Estimates for ideal, clean interfaces

Task: estimate the ML-predicted r2SCAN+rVV10 result for HfB12 (110) [Fm-3m] on a GdAlO3 (001) [Pnma] substrate (remark: this method failed a lab check: work of separation).
Answer: interfacial work of separation 2.93 J/m2